# Surrogate-model predictions (not first-principles results)

Crystal  Functional  Valence offset (film less substrate) [eV]
R-3m Th3N4(0001) on P21/c ZrO2(11-1)  ML-r²SCAN+rVV10 with HSE06 band edges  2.36